Predictions of a model fitted to DFT for real and hypothetical materials:

[ML-DFT-r2SCAN] PrIr2Sb2 in P4/nmm, (101) surface: E_vac − E_F = 3.50 eV